Values estimated by a neural network:

According to ML-r2SCAN+rVV10, a Ni2Si(101)/ScVO4(101) junction (remark: this method failed a lab check) has a work of separation W_sep of 1.09 J m⁻².

At the ML-r2SCAN+rVV10 level, a FePd(001)/GdScO3(100) junction (remark: this method failed a lab check) shows a work of separation W_sep of 1.86 J m⁻².

According to ML-r2SCAN+rVV10, a DyNiSb(110)/Sr2Ge(100) junction (remark: this method failed a lab check) has a work of separation W_sep of 1.33 J m⁻².

According to ML-r2SCAN+rVV10, a Ca3SnO(110)/CaMg2N2(0001) junction (remark: this method failed a lab check) has a work of separation W_sep of 0.80 J m⁻².

According to ML-r2SCAN+rVV10, a NaHoS2(0001)/MoSe2(0001) junction (remark: this method failed a lab check) has a work of separation W_sep of 0.28 J m⁻².

At the ML-r2SCAN+rVV10 level, a zinc-blende BN(111)B/Ag(111) junction, fit 3 (remark: this method failed a lab check) shows a work of separation W_sep of 1.33 J m⁻².

At the ML-r2SCAN+rVV10 level, a VIr3(110)/Hf3AlN(001) junction (remark: this method failed a lab check) shows a work of separation W_sep of 5.28 J m⁻².

At the ML-r2SCAN+rVV10 level, a Ti2AlN(0001)/cubic GaN(111)A junction, fit 2 (remark: this method failed a lab check) shows a work of separation W_sep of 5.27 J m⁻².

At the ML-r2SCAN+rVV10 level, an YGe3(010)/hexagonal GaN(11-20) junction (remark: this method failed a lab check) shows a work of separation W_sep of 2.47 J m⁻².

At the ML-r2SCAN+rVV10 level, P63/mmc TaS2(0001) on P63/mmc Be(10-11), fit 3 (remark: this method failed a lab check) shows a work of separation W_sep of 1.15 J m⁻².

According to ML-r2SCAN+rVV10, F-43m GaSb(110) on P4/ncc Sr3SiO5(110) (remark: this method failed a lab check) has a work of separation W_sep of 0.77 J m⁻².

According to ML-r2SCAN+rVV10, a LuMg(100)/MnF2(101) junction (remark: this method failed a lab check) has a work of separation W_sep of 2.31 J m⁻².

At the ML-r2SCAN+rVV10 level, a V(110)/Mo(110) junction (remark: this method failed a lab check) shows a work of separation W_sep of 6.03 J m⁻².

At the ML-r2SCAN+rVV10 level, an InTe(111)/BaB2Se6(001) junction (remark: this method failed a lab check) shows a work of separation W_sep of 0.32 J m⁻².

At the ML-r2SCAN+rVV10 level, a SnTe(110)/body-centered cubic W(110) junction (remark: this method failed a lab check) shows a work of separation W_sep of 2.35 J m⁻².

At the ML-r2SCAN+rVV10 level, P2/c ZnWO4(110) on Ia-3 Y2O3(110) (remark: this method failed a lab check) shows a work of separation W_sep of 1.98 J m⁻².

According to ML-r2SCAN+rVV10, a SnS2(0001)/ScB2(10-11) junction (remark: this method failed a lab check) has a work of separation W_sep of 2.10 J m⁻².

According to ML-r2SCAN+rVV10, a NiB(111)/CdCN2(01-12) junction (remark: this method failed a lab check) has a work of separation W_sep of 1.06 J m⁻².

According to ML-r2SCAN+rVV10, a BeO(11-20)/CuInTe2(110) junction (remark: this method failed a lab check) has a work of separation W_sep of 0.24 J m⁻².

According to ML-r2SCAN+rVV10, a RbCl(110)/ZrSe3(001) junction (remark: this method failed a lab check) has a work of separation W_sep of 0.21 J m⁻².

According to ML-r2SCAN+rVV10, a Ta(110)/Cr2AlC(0001) junction (remark: this method failed a lab check) has a work of separation W_sep of 5.61 J m⁻².

According to ML-r2SCAN+rVV10, a hexagonal MoS2(0001)/MgTe2(100) junction (remark: this method failed a lab check) has a work of separation W_sep of 0.24 J m⁻².

At the ML-r2SCAN+rVV10 level, Pn-3m SiC2N4(111) on Pmn21 Cu3AsS4(110) (remark: this method failed a lab check) shows a work of separation W_sep of 0.74 J m⁻².

At the ML-r2SCAN+rVV10 level, a Mg2Ge(111)/CaGa2As2(20-25) junction (remark: this method failed a lab check) shows a work of separation W_sep of 0.88 J m⁻².

At the ML-r2SCAN+rVV10 level, a ZnTe(111)A/Zr3N4(101) junction (remark: this method failed a lab check) shows a work of separation W_sep of 1.16 J m⁻².

According to ML-r2SCAN+rVV10, Fd-3m TiW(100) [bcc (100)] on Fm-3m DyH2(111) (remark: this method failed a lab check) has a work of separation W_sep of 2.30 J m⁻².

According to ML-r2SCAN+rVV10, a CuAl(11-2)/CeO2(111) junction (remark: this method failed a lab check) has a work of separation W_sep of 1.90 J m⁻².

At the ML-r2SCAN+rVV10 level, a Pt3Ge(101)/CuAlS2(101) junction (remark: this method failed a lab check) shows a work of separation W_sep of 1.51 J m⁻².

At the ML-r2SCAN+rVV10 level, an AlAs(110)/ZnPtF6(01-12) junction (remark: this method failed a lab check) shows a work of separation W_sep of 1.28 J m⁻².

At the ML-r2SCAN+rVV10 level, a PtSi(100)/Ru7B3(10-10) junction (remark: this method failed a lab check) shows a work of separation W_sep of 4.25 J m⁻².

At the ML-r2SCAN+rVV10 level, a Zr3GeO8(001)/NbAs(001) junction (remark: this method failed a lab check) shows a work of separation W_sep of 3.10 J m⁻².

At the ML-r2SCAN+rVV10 level, a Nd2O2S(0001)/Rb2O(100) junction (remark: this method failed a lab check) shows a work of separation W_sep of 0.25 J m⁻².